Properties predicted by machine learning for known or invented materials (not simulated directly)

crystal; method; remark; Young's modulus E [GPa]
La2O3–Ta2O5 glass (58 mol% La2O3, 42 mol% Ta2O5); ML-r2SCAN+rVV10; a learned potential made the glass; 85
amorphous Si89Ni11 oxynitride with 50% N; ML-r2SCAN+rVV10; a learned potential made the glass; 158